Surrogate-model predictions

hexagonal BN, potassium in an interstitial position adjacent to a boron-on-nitrogen antisite defect | ML-predicted HSE06 hybrid DFT | Eb (energy cost of separating the pair) for (B_N–K_i)⁺¹ from B_N⁰ + K_i⁺¹ 0.5 eV
C in Fd-3m, N on C's site next to Se on C's site | ML-HSE06 hybrid DFT | Eb (energy cost of separating the pair) for neutral pair from neutral constituents 2.29 eV
cubic Y2O3, scandium at the yttrium position adjacent to iron at the yttrium position | ML-HSE06 hybrid DFT | Eb (energy cost of separating the pair) for neutral pair from neutral constituents 0.11 eV
zircon-type HfSiO4, titanium at the hafnium position adjacent to carbon at the oxygen position | estimated HSE06 hybrid DFT | Eb (energy cost of separating the pair) for EF at midgap 0.82 eV
diamond cubic Si, iron in an interstitial position adjacent to a substitutional antimony dopant | ML-predicted HSE06 hybrid DFT | Eb (energy cost of separating the pair) for (Sb_Si–Fe_i)⁺² from Sb_Si⁺¹ + Fe_i⁺¹ -0.4 eV
zinc-blende GaAs in F-43m, Sb on Ga's site next to interstitial O | ML-HSE06 hybrid DFT | Eb (energy cost of separating the pair) for (Sb_Ga–O_i)⁺² from Sb_Ga⁺² + O_i⁰ 0.03 eV
β-Ga2O3 in #12, native oxygen interstitial adjacent to nickel in an interstitial position | estimated HSE06 hybrid DFT | Eb (energy cost of separating the pair) for (Ni_i–O_i)⁻² from Ni_i⁰ + O_i⁻² 0.78 eV
zinc-blende GaSb, beryllium in an interstitial position adjacent to iodine at the antimony position | ML-predicted HSE06 hybrid DFT | Eb (energy cost of separating the pair) for (I_Sb–Be_i)⁰ from I_Sb⁰ + Be_i⁰ 0.59 eV
α-quartz GeO2, copper in an interstitial position adjacent to lutetium at the germanium position | surrogate HSE06 hybrid DFT | Eb (energy cost of separating the pair) for EF at midgap 1.25 eV
monoclinic ZrO2 in P21/c, Ca on Zr's site next to Mn on Zr's site | ML-estimated HSE06 hybrid DFT | Eb (energy cost of separating the pair) for (Ca_Zr–Mn_Zr)⁻³ from Ca_Zr⁻² + Mn_Zr⁻¹ -0.12 eV
monoclinic HfO2 in P21/c, Mo on Hf's site next to interstitial H | ML-HSE06 hybrid DFT | Eb (energy cost of separating the pair) for (Mo_Hf–H_i)⁺³ from Mo_Hf⁺² + H_i⁺¹ -0.36 eV
α-quartz SiO2, hydrogen in an interstitial position adjacent to copper in an interstitial position | estimated HSE06 hybrid DFT | Eb (energy cost of separating the pair) for (Cu_i–H_i)⁻² from Cu_i⁻¹ + H_i⁻¹ -0.35 eV
4H-SiC, magnesium at the silicon position adjacent to bismuth at the silicon position | ML-estimated HSE06 hybrid DFT | Eb (energy cost of separating the pair) for EF at the VBM -0.07 eV
α-Al2O3 in #167, vanadium in an interstitial position adjacent to indium at the aluminum position | ML-estimated HSE06 hybrid DFT | Eb (energy cost of separating the pair) for (In_Al–vanadium_i)⁻² from In_Al⁻¹ + vanadium_i⁻¹ 1.36 eV
rhombohedral LaAlO3 in R-3c, Ge on La's site next to Ti on Al's site | ML-predicted HSE06 hybrid DFT | Eb (energy cost of separating the pair) for (Ge_La–Ti_Al)⁺² from Ge_La⁺¹ + Ti_Al⁺¹ 0.17 eV
zinc-blende InP, gallium at the phosphorus position adjacent to carbon at the phosphorus position | ML-estimated HSE06 hybrid DFT | Eb (energy cost of separating the pair) for (C_P–Ga_P)⁻² from C_P⁻¹ + Ga_P⁻¹ -0.02 eV
hexagonal La2O3 in P-3m1, F on O's site next to interstitial vanadium (V, which isn't a vacancy) | ML-estimated HSE06 hybrid DFT | Eb (energy cost of separating the pair) for neutral pair from neutral constituents 0.67 eV
hexagonal GaN, sulfur at the nitrogen position adjacent to lutetium at the gallium position | ML-HSE06 hybrid DFT | Eb (energy cost of separating the pair) for (Lu_Ga–S_N)⁺¹ from Lu_Ga⁰ + S_N⁺¹ -0.16 eV
cubic AlAs, zinc at the aluminum position adjacent to gallium at the aluminum position | ML-estimated HSE06 hybrid DFT | Eb (energy cost of separating the pair) for neutral pair from neutral constituents -0.01 eV
rutile TiO2 in #136, beryllium in an interstitial position adjacent to magnesium at the titanium position | ML-estimated HSE06 hybrid DFT | Eb (energy cost of separating the pair) for (Mg_Ti–Be_i)⁺² from Mg_Ti⁰ + Be_i⁺² 0.31 eV
wurtzite AlN in P63mc, B on Al's site next to Ga on N's site | estimated HSE06 hybrid DFT | Eb (energy cost of separating the pair) for (B_Al–Ga_N)⁺² from B_Al⁰ + Ga_N⁺² 2.29 eV
alpha-Ge, substitutional zinc dopant adjacent to a substitutional tellurium dopant | estimated HSE06 hybrid DFT | Eb (energy cost of separating the pair) for (Te_Ge–Zn_Ge)⁰ from Te_Ge⁺² + Zn_Ge⁻² 1.45 eV
β-Si3N4 in #176, hydrogen in an interstitial position adjacent to sodium at the silicon position | estimated HSE06 hybrid DFT | Eb (energy cost of separating the pair) for (Na_Si–H_i)⁻² from Na_Si⁻³ + H_i⁺¹ 3.24 eV
monoclinic ordered Hf0.5Zr0.5O2 in #7, nitrogen in an interstitial position adjacent to sodium at the zirconium position, an ordered alloy | surrogate HSE06 hybrid DFT | Eb (energy cost of separating the pair) for (Na_Zr–N_i)⁻⁴ from Na_Zr⁻³ + N_i⁻¹ -0.14 eV